Within ML-r2SCAN, from the Fermi surface, Al4Co3SiN4 (space group Pm) is found to have an average plasma frequency of 2.0 eV.
MoPdPt (space group Pnma) was studied in ML-r2SCAN meta-GGA, where its plasma energy ħω_p equals 4.7 eV.
SmGeSi3 (space group I4mm) was studied in ML-r2SCAN meta-GGA, where its plasma energy ħω_p equals 6.0 eV.
Within ML-r2SCAN meta-GGA, TiTaNb2W (space group P-3m1) is found to have a plasma energy ħω_p of 5.5 eV.
Within ML-r2SCAN meta-GGA, Ba2Mg3Zn6In18Ag5 (space group P-3m1) is found to have a plasma energy ħω_p of 4.4 eV.
Within ML-r2SCAN meta-GGA, NaY5Ti3Se15 (space group P3m1) is found to have a plasma energy ħω_p of 1.6 eV.
Within ML-r2SCAN+rVV10, CaSrPtGa (space group R3m) is found to have a plasma energy ħω_p of 4.1 eV.
Within ML-r2SCAN meta-GGA, LaCoGa2 (space group Cmcm) is found to have a plasma energy ħω_p of 2.9 eV.
Sc3HfNi8 (space group R3m) was studied in ML-r2SCAN meta-GGA, where its plasma energy ħω_p equals 2.9 eV.
SrPtAl (space group Pbcm) was studied in ML-r2SCAN meta-GGA, where its plasma energy ħω_p equals 3.4 eV.
Within ML-r2SCAN meta-GGA, Mg4RhCu2 (space group R-3m) is found to have a plasma energy ħω_p of 5.3 eV.
Pd2Cu3Zn2 (space group P-1) was studied in ML-r2SCAN meta-GGA, where its plasma energy ħω_p equals 6.8 eV.
Within ML-r2SCAN meta-GGA, NNi4Ag (space group F-43m) is found to have a plasma energy ħω_p of 3.2 eV.
TaCrCoSe6S (space group P2/m) was studied in ML-r2SCAN+rVV10, where its plasma energy ħω_p equals 1.8 eV.
ZnGa10Ag5Ir2 (space group C2/m) was studied in ML-r2SCAN meta-GGA, where its plasma energy ħω_p equals 4.6 eV.
Within ML-r2SCAN meta-GGA, Y6H5 (space group Ccce) is found to have a plasma energy ħω_p of 1.9 eV.